1. Sc2CuGe2 (C2/m): ML-r2SCAN meta-GGA formation energy -0.72 eV/atom
2. TiLi₈As₄ (P4₂mc, no. 105): ML-r2SCAN meta-GGA electronic permittivity by r2SCAN 7.55
3. amorphous Ge20Ga10Te59Se11: an ML model of a learned potential density 5.19 g/cm³
4. Pd₃NiSe (P2₁, no. 4): ML-r2SCAN meta-GGA plasma frequency 2.23 eV
5. In4Te3 (Pnnm): ML-r²SCAN+rVV10 predicted band gap 0.33 eV
6. orthorhombic Si₂CN₄(100)/tetragonal tin dioxide (100) interface: ML-r²SCAN+rVV10 with HSE06 band edges valence offset (film less substrate) 1.69 eV
7. interface of β-AlₓIn₁₋ₓGaO₃ (x = 0.75) with β-(AlₓGa₁₋ₓ)₂O₃ (x = 0.75) (substrate: β-Ga₂O₃(010)): an ML model of a dielectric-dependent hybrid+SOC (remark: this method failed a lab check) hole barrier from the first layer into the second 0.15 eV
8. Ga₂O₃ (R-3c, no. 167), Va_O migration, ion charge: -2, path: the easiest: ML-r²SCAN on a learned potential's paths migration barrier 1.43 eV
9. amorphous SiO2/HfO2 with an oxide layer of 75% Ba and 25% Nd: ML-r2SCAN meta-GGA (remark: a learned potential made the glass; this method failed a lab check; the HfO2 is largely crystalline) threshold shift -1.200 V
10. interface between tin(100) and germanium dioxide (0001) (quartz type): ML-r²SCAN+rVV10 with HSE06 band edges electron barrier 0.28 eV
11. Cu6Hg3Ta4S12 (Cm): ML-r2SCAN meta-GGA shear modulus 14.8 GPa
12. aluminum phosphide (001) with a HfIr₃ overlayer: ML-r2SCAN meta-GGA interface energy 0.68 J/m²
13. ThSnGe(20-21) slab (P-62m, no. 189): ML-DFT (PBEsol) work function 3.80 eV
14. amorphous Cu58W36La6 oxide: ML-r²SCAN+rVV10 (remark: a learned potential made the glass) density 6.06 g/cm³
15. Cr₄Al₂O₉ (P-3c1, no. 165): ML-HSE06 hybrid DFT electronic permittivity 4.44
16. SnBaTe₂ (R-3m, no. 166): ML-r2SCAN meta-GGA bulk modulus 35.4 GPa
17. Sr2CuCoO3N (P4/nmm), Cu and Co on each other's sites, charge: 0: ML-r2SCAN meta-GGA energy to exchange two nearby atoms 1.10 eV
18. KSeSiN (Pnma, no. 62), point defect Va_Si: ML-r²SCAN+rVV10 with HSE06 band edges (remark: further charges may be stable) transition level above valence band (0/-1) 1.93 eV
19. P213 PtAl(100) on Pnma SrV2O6(100): ML-r²SCAN+rVV10 with HSE06 band edges (remark: this method failed a lab check) electron barrier 0.48 eV
20. VTa₂C₃ (P-3m1, no. 164): ML-r²SCAN, quasi-harmonic to first order mean linear thermal expansion at 300 K by r2SCAN 6.1 10⁻⁶/K
21. amorphous iridium-aluminum alloy (89 at.% Ir and 11 at.% Al): ML-r2SCAN meta-GGA (remark: a learned potential made the glass) formation energy -0.02 eV/atom
22. C₁₆H₁₆N₂O₄ (P-1, no. 2): ML-HSE06 hybrid DFT predicted band gap 3.48 eV
23. amorphous zinc-nitrogen (44 at.% Zn and 56 at.% N, mass density 2.671 g cm⁻³): ML-r2SCAN meta-GGA (remark: a learned potential made the glass) static dielectric constant 14.3
24. LaAg2 (P6/mmm): ML-r2SCAN meta-GGA resistivity at 300 K 26.6 μΩ cm